Surrogate-model predictions

| Formula | Symmetry | System | Method | Result |
|---|---|---|---|---|
| monoclinic gallium oxide | - | fluorine at an interstitial site adjacent to titanium substituting for gallium | ML-DFT-HSE06 | pairing energy for (Ti_Ga–F_i)⁻ formed from Ti_Ga⁰ + F_i⁻ (positive means attraction) 0.32 eV |
| monoclinic HZO | Pc | nitrogen substituting for oxygen adjacent to boron substituting for hafnium, ordered alloy structure | surrogate DFT-HSE06 | pairing energy for (B_Hf–N_O)⁶⁺ formed from B_Hf⁺ + N_O⁵⁺ (positive means attraction) 4.48 eV |
| CuAu-type InGaAs2 | - | oxygen substituting for arsenic adjacent to calcium substituting for gallium, ordered alloy structure | ML-estimated DFT-HSE06 | pairing energy for (Ca_Ga–O_As)⁰ formed from Ca_Ga⁻ + O_As⁺ (positive means attraction) 1.38 eV |
| w-aluminum nitride | - | chromium at an interstitial site adjacent to germanium substituting for aluminum | ML-predicted DFT-HSE06 | pairing energy for (Ge_Al–Cr_i)³⁺ formed from Ge_Al⁺ + Cr_i²⁺ (positive means attraction) -1.2 eV |
| argutite (germanium dioxide) | - | nickel at an interstitial site adjacent to antimony substituting for germanium | ML-DFT-HSE06 | pairing energy for Fermi level at the conduction band minimum (positive means attraction) 0.18 eV |
| zinc-blende ZnS | F-43m | yttrium substituting for zinc adjacent to hafnium substituting for zinc | ML-predicted DFT-HSE06 | pairing energy for (Hf_Zn–Y_Zn)⁺ formed from Hf_Zn⁰ + Y_Zn⁺ (positive means attraction) 0.37 eV |
| monoclinic zirconia | P21/c | potassium at an interstitial site adjacent to niobium substituting for zirconium | ML-estimated DFT-HSE06 | pairing energy for (Nb_Zr–K_i)⁰ formed from Nb_Zr⁻ + K_i⁺ (positive means attraction) 0.48 eV |
| corundum (alumina) | - | aluminum divacancy | estimated DFT-HSE06 | pairing energy for (V_Al–V_Al)⁺ formed from V_Al⁰ + V_Al⁺ (positive means attraction) 1.28 eV |
| bixbyite indium oxide | Ia-3 | niobium substituting for indium adjacent to carbon substituting for oxygen | ML-DFT-HSE06 | pairing energy for (C_O–Nb_In)⁴⁺ formed from C_O²⁺ + Nb_In²⁺ (positive means attraction) -1.06 eV |
| hexagonal lanthanum oxide | P-3m1 | fluorine substituting for oxygen adjacent to boron substituting for lanthanum | ML-predicted DFT-HSE06 | pairing energy for (B_La–F_O)³⁺ formed from B_La²⁺ + F_O⁺ (positive means attraction) 0.23 eV |
| beta-silicon carbide | - | zinc substituting for carbon adjacent to bismuth substituting for carbon | ML-predicted DFT-HSE06 | pairing energy for neutral defects (positive means attraction) 2.03 eV |
| wurtzite GaN | P63mc | Ba on Ga's site next to Ca on Ga's site | ML-predicted DFT-HSE06 | pairing energy for (Ba_Ga–Ca_Ga)²⁻ formed from Ba_Ga⁻ + Ca_Ga⁻ (positive means attraction) -0.32 eV |
| zinc-blende indium phosphide | - | hydrogen at an interstitial site adjacent to gallium substituting for phosphorus | estimated DFT-HSE06 | pairing energy for (Ga_P–H_i)²⁺ formed from Ga_P⁺ + H_i⁺ (positive means attraction) 0.38 eV |
| ZnTe | F-43m | In on Zn's site next to Si on Zn's site | ML-estimated DFT-HSE06 | pairing energy for (In_Zn–Si_Zn)³⁺ formed from In_Zn⁺ + Si_Zn²⁺ (positive means attraction) -0.49 eV |
| monoclinic hafnium oxide | P21/c | hafnium monovacancy adjacent to beryllium substituting for hafnium | estimated DFT-HSE06 | pairing energy for (Be_Hf–V_Hf)⁻ formed from Be_Hf⁻ + V_Hf⁰ (positive means attraction) 1.45 eV |
| wurtzite zinc oxide | P63mc | iron at an interstitial site adjacent to tin substituting for zinc | ML-predicted DFT-HSE06 | pairing energy for (Sn_Zn–Fe_i)⁴⁺ formed from Sn_Zn²⁺ + Fe_i²⁺ (positive means attraction) -1.77 eV |